Formula	Space group	Case	Theory	Formation energy E_f [eV]
tetragonal Pt3NiY2Si4	P-4m2	Va_{Y}^0, μ_Y at the Y-rich limit	ML-r2SCAN meta-GGA	4.50
hexagonal Ag5Si3	P63/mcm	Va_{Ag}^0, μ_Ag at the Ag-rich limit	ML-r2SCAN meta-GGA	0.25